Machine-learning estimates for real and hypothetical materials

We ran ML-r²SCAN with HSE06 band edges on YIn on AlGaN2(0001) (remark: this method failed a lab check) and found that its EF − Ev at the interface is 2.77 eV.
When RaCr2VO6 (Cmc21) is calculated with ML-HSE06, the electronic part of the polarisability (αel) is 17.5 Å³ per formula unit.
We ran ML-r2SCAN on Ti4Be5Si3 (P2/m) and found that its absorption cross section per unit volume of a small sphere in water from 700 to 1350 nm is 5.50 μm²/μm³.
When AgSn2SbTeS3 (P21) is calculated with ML-r²SCAN+rVV10, the net magnetization is 0.000 μB/atom.
When Ce3YNi2 (C2/m) is calculated with ML-r2SCAN, the minimum unscreened plasma frequency is 1.53 eV.
We ran ML-r²SCAN+rVV10 on PdIrTe4 (P2/m) and found that its interband part of Im ε(ω) at a photon energy of 3 eV is 11.2.
When IrPd2Ga6 (C2/m) is calculated with ML-r2SCAN, the energy width of the spin-wave spectrum is 290 meV.
When Rb2ZnTiSe4 (Fddd) (300 K) is calculated with ML-r²SCAN+rVV10, the tunnelling contribution as a percentage of thermal conductivity is 19.5.
We ran ML-r2SCAN on YPt2Au3 (Imm2) and found that its density of electronic states at εF is 0.202 per eV per atom.
When SrCaSi (P63/mmc) is calculated with ML-r2SCAN, the estimated SOC-corrected band gap is 0.21 eV.
When ScZr4N5 (I4/m) is calculated with ML-r2SCAN, the cohesive energy is 7.09 eV per atom.
We ran ML-r2SCAN on V4Co5Pt4 (I4/m) and found that its energy width of the spin-wave spectrum is 427 meV.
When Mn7Al5Zn13Pt3 (P-43m) is calculated with ML-r2SCAN, the cohesive energy is 3.04 eV per atom.
When AgNaThBr6 (C2) (300 K) is calculated with ML-r2SCAN, the percentage share of four-phonon interactions in the scattering of heat-conducting phonons is 22.6.
When Li5ScMn4O8 (R-3m) is calculated with ML-r²SCAN+U shifted to the HSE06 gap, the Abbe number is 33.8.
We ran ML-r²SCAN+U and HSE06 on Ba2Li3Cu2Ag3F14 (P-1) and found that its n is 1.577.
We ran ML-r2SCAN on Ca2Po3O8 (R-3m) and found that its average phonon frequency is 289 cm^-1.
We ran ML-r2SCAN on Hf4Al2BiAsPd6 (Pm-3) and found that its net magnetization is 0.000 μB/atom.
When SrNiGe2O6 (C2/c) is calculated with ML-r²SCAN+U shifted to the HSE06 gap, the Abbe number is 43.0.
When Rb4Pb5O9 (Cmc2_1) is calculated with ML-r²SCAN+SOC, the valence-band spin-splitting coefficient α is 0.1177 eV Å.
We ran ML-r2SCAN on Mg3NbO5 (P2_1) and found that its r2SCAN band gap without spin-orbit coupling is 0.64 eV.
When Zr3S2 (R-3m) is calculated with ML-r2SCAN, the unscreened Drude plasma energy is 2.74 eV.
We ran ML-r²SCAN+rVV10 on Ba2Pd6BiTe (C2/m) and found that its longitudinal speed of sound is 3.39 km/s.
When Sc4Ga6CuSn4Au2 (Cm) is calculated with ML-r2SCAN, the reflectivity for light of wavelength 450 nm is 60.4 %.